KNpTaO6 (space group Imma) by ML-DFT (r2SCAN) -> estimated E_gap 1.7 eV